ML-r2SCAN and r2SCAN+rVV10 gives cubic Be3ZnTe4 (P-43m) a max. polar LO freq. of 490 cm-1.
ML-r2SCAN gives cubic N2Hf2O7 (Fd-3m) a max. polar LO freq. of 1355 cm-1.